We used a machine-learned model to estimate what the named method would give for every value below; these are not calculations or measurements. Some random noise has been added.

The ML-HSE number for the trap binding energy (last interstitial only, all species neutral, positive if trapped) of one aluminum atom in an interstitial position trapped by the CV cluster in diamond cubic Si (Fd-3m) is about 6.4 eV.
Here the pairing energy for neutral pair from neutral constituents (positive if bound) for a pair made of a substitutional rhenium atom and a hydrogen interstitial in Ge is given by ML-HSE as 2.2 eV.
For a Li–Pd defect pair (Li_Ge–Pd_i) in zinc-blende SiGe (ordered alloy), the ML-HSE binding energy (positive if they attract) (between neutral defects) is 3.06 eV.
Within the ML-r²SCAN approximation, the segregation energy for interstitial niobium where a-Ho2Si2O7 meets Si(001) (remark: an idealized interface; a learned potential made the glass) takes the value -3.0 eV.
In the ML-r²SCAN description of an interface between YC2 and Si(110) containing chromium at an interstitial site (remark: an idealized interface), the interface segregation energy is -1.1 eV.
Applied to the Ag_i defect bound to a monovacancy with one Si substituted in its first shell in diamond-cubic Ge (Fd-3m), ML-HSE gives the incremental binding energy (separate cluster and interstitial minus the combined complex, all neutral) as about 4.0 eV.
Method: ML-r²SCAN; property: relaxed adhesion energy (work per area to split the interface, minimized over which surface keeps the impurity); structure: CoAl(110)/B-terminated ScB2(0001) with 3.5 atoms of oxygen per square nanometre between film and substrate (remark: not checked against measurements); value: 2.70 J/m².
Property: work of separation (relaxed, with the impurity staying on whichever surface gives the lower energy); system: a film of Sc(0001) on MgAl2O4(001) with nitrogen at 7.7 atoms per nm² at the interface (remark: this method failed a lab check: a work of adhesion's change between two substrates); ML-r²SCAN+rVV10 value: about 1.7 J/m².
According to ML-r²SCAN, the interface segregation energy (referenced to the dopant inside the semiconductor, negative if the best interface site attracts it) for sodium at an interstitial site at the interface between Cu3Se2 and Si(001) (remark: an idealized interface) equals -2.7 eV.
